Estimates, from a fitted model

For each compound: ML-estimated modulus of compression [gigapascals]; ML-estimated ΔH_f [eV per atom]; ML-estimated Debye temperature [kelvin]
Zr₂CTe is 140, -1.14, 406
Sr₀.₈₅Pd₀.₁₅ is 16, -0.21, 144
Li₂Cu(SiO₃)₂ is 80, -2.57, 554
Be₄Ge₂O₇(OH)₂ is 78, -2.35, 627
PdN₂ (palladium dinitride) is 130, 0.36, 421
ReRuVFe is 280, -0.13, 370
Au2O is 79, -0.01, 99.1
Sr4Mg2Sc2Re2O13 is 150, -2.99, 505